Surrogate-model predictions

According to ML-predicted r2SCAN+rVV10, Sc(0001) on a ThO2(110) substrate (remark: this method failed a lab check: a work of adhesion's change between two substrates) has a work of separation of 1.69 J/m².
According to ML-predicted r2SCAN+rVV10, a Pm-3m CoAl(110)/I4/mmm Y2BiO2(101) stack has a work of separation of 1.6 J/m².
According to ML-predicted r2SCAN+rVV10, a P6/mmm NdGa2(10-11)/Fd-3m ZrW2(100) stack has a work of separation of 3.61 J/m².
According to ML-predicted r2SCAN+rVV10, an I4/mmm KrF2(112)/Pnma YCuS2(100) stack has a work of separation of 1.8 J/m².
According to ML-predicted r2SCAN+rVV10, R3m NiS(11-20) on Im-3m W(111) has a work of separation of 3.5 J/m².
At the ML-predicted r2SCAN+rVV10 level, an Im-3m W(111)/R-3m RbLaS2(0001) stack (remark: this method failed a lab check: work of separation) shows a work of separation of 0.31 J/m².
At the ML-predicted r2SCAN+rVV10 level, a Fm-3m HgPo(100)/P6/mmm VB2(10-12) stack shows a work of separation of 2.2 J/m².
At the ML-predicted r2SCAN+rVV10 level, a Cmcm Fe3Al2Si4(001)/P6/mmm NdGa2(0001) stack shows a work of separation of 3.1 J/m².
According to ML-predicted r2SCAN+rVV10, a P-6m2 ZrTe(10-10)/I4/mmm Sr3Ti2O7(001) stack (remark: this method failed a lab check: work of separation) has a work of separation of 0.44 J/m².
According to ML-predicted r2SCAN+rVV10, a Fm-3m Tl2PtCl6(100)/C2/m HgCdO2(11-1) stack has a work of separation of 0.43 J/m².
According to ML-predicted r2SCAN+rVV10, a Fddd TiGe2(111)/Immm Li2PdO2(011) stack (remark: this method failed a lab check: work of separation) has a work of separation of 0.65 J/m².
At the ML-predicted r2SCAN+rVV10 level, a P6/mmm TaB2(0001)/P2_1/c TaON(100) stack (remark: this method failed a lab check: work of separation) shows a work of separation of 2.97 J/m².
At the ML-predicted r2SCAN+rVV10 level, I41/amd ScVO4(110) on P42/mnm MgTa2O6(100) shows a work of separation of 2 J/m².
At the ML-predicted r2SCAN+rVV10 level, an Im-3m Mo(100)/P6_3/mmc Zr(10-11) stack shows a work of separation of 5.1 J/m².
According to ML-predicted r2SCAN+rVV10, a F-43m ZnS(110)/P-3m1 Ge2Sb2Te5(0001) stack has a work of separation of 0.27 J/m².
According to ML-predicted r2SCAN+rVV10, a R32 Ni3S2(01-12)/R32 Ni3Se2(11-20) stack has a work of separation of 2.89 J/m².